Surrogate-model predictions (not first-principles results).

[ML-r2SCAN with HSE06 band edges] SiC (space group P3m1), Sb on Si's site (remark: further charges may be stable): (+/0) thermodynamic transition level above the valence band edge = 2.73 eV
[ML-r2SCAN with HSE06 band edges] tetragonal Cd2SnSiP4 (space group I-4, no. 82), In_Cd defect (remark: further charges may be stable): (+/0) thermodynamic transition level above the valence band edge = 1.91 eV